Estimated by a model fitted to DFT

surrogate r²SCAN+rVV10 gives Nb2B3(010) [Cmcm] on a BaS3(100) [P-421m] substrate (remark: this method failed a lab check: work of separation) a work of separation per unit area of 2.9 J/m^2.